Machine-learning estimates, not calculations

[estimated r2SCAN+rVV10] Pm-3m ZrRh3(111) on Im-3m Nb(110): interfacial work of separation = 4.85 J/m²
[estimated r2SCAN+rVV10] Sc(0001)/MgWO₄(010) (wolframite type) interface (remark: this method failed a lab check: a work of adhesion's change between two substrates): interfacial work of separation = 2.79 J/m²
[estimated r2SCAN+rVV10] cubic TiIr₃(110)/cubic ErMg(100) stack: interfacial work of separation = 4.81 J/m²
[estimated r2SCAN+rVV10] Pm-3m Ti3InN(110) on P63/mmc Sr(10-10): interfacial work of separation = 1.94 J/m²
[estimated r2SCAN+rVV10] C2/m TaSb2(001) on I4/mcm Mo5Si3(100): interfacial work of separation = 3.72 J/m²
[estimated r2SCAN+rVV10] hexagonal Ho(10-10)/cubic NdCd(110) stack: interfacial work of separation = 2.16 J/m²
[estimated r2SCAN+rVV10] Fm-3m PbTe(100) on Fm-3m KH(100): interfacial work of separation = 0.35 J/m²
[estimated r2SCAN+rVV10] cubic GaAs(100)/cubic CoAl₂O₄(100) stack: interfacial work of separation = 1.91 J/m²
[estimated r2SCAN+rVV10] cubic GaAs(100)/cubic Cu₃TaTe₄(100) stack: interfacial work of separation = 0.84 J/m²
[estimated r2SCAN+rVV10] orthorhombic TiB(001)/cubic MgO(100) stack (remark: this method failed a lab check: work of separation): interfacial work of separation = 2.2 J/m²
[estimated r2SCAN+rVV10] tetragonal MgGeAs₂(110)/trigonal CaMg₂Sb₂(0001) stack: interfacial work of separation = 0.7 J/m²
[estimated r2SCAN+rVV10] Pm-3m TmAu(110) on Fm-3m Co2MnGa(110): interfacial work of separation = 3.04 J/m²
[estimated r2SCAN+rVV10] tetragonal MoSi₂(110)/tetragonal WSi₂(001) stack: interfacial work of separation = 3.19 J/m²
[estimated r2SCAN+rVV10] orthorhombic La₃TaO₇(110)/tetragonal BaS₃(101) stack: interfacial work of separation = 1.03 J/m²
[estimated r2SCAN+rVV10] tetragonal Sn(101)/cubic VTc(110) stack: interfacial work of separation = 3.13 J/m²
[estimated r2SCAN+rVV10] Pm-3m VTc(110) on I41/a SrMoO4(001) (remark: this method failed a lab check: work of separation): interfacial work of separation = 1.52 J/m²
[estimated r2SCAN+rVV10] Pb(001)/LaOCl(001) (matlockite type) interface (remark: this method failed a lab check: a work of adhesion's change between two substrates): interfacial work of separation = 0.28 J/m²
[estimated r2SCAN+rVV10] tetragonal V₃B₂(100)/cubic HoTl(100) stack: interfacial work of separation = 3.75 J/m²
[estimated r2SCAN+rVV10] Cmcm ScSi(010) on P-3m1 Nd2O3(01-11) (remark: this method failed a lab check: work of separation): interfacial work of separation = 1.47 J/m²
[estimated r2SCAN+rVV10] cubic Ag₂O(110)/tetragonal SnO₂(100) stack: interfacial work of separation = 1 J/m²
[estimated r2SCAN+rVV10] Pa-3 CuS2(110) on Cmcm HfGe2(021): interfacial work of separation = 1.39 J/m²
[estimated r2SCAN+rVV10] cubic Al(100)/trigonal CaCd₂Sb₂(10-11) stack (remark: this method failed a lab check: work of separation): interfacial work of separation = 0.76 J/m²
[estimated r2SCAN+rVV10] R-3m RbSmO2(0001) on R-3m SrNiF6(11-20): interfacial work of separation = 1.25 J/m²
[estimated r2SCAN+rVV10] cubic YSe(100)/cubic LiI(100) stack (remark: this method failed a lab check: work of separation): interfacial work of separation = 0.78 J/m²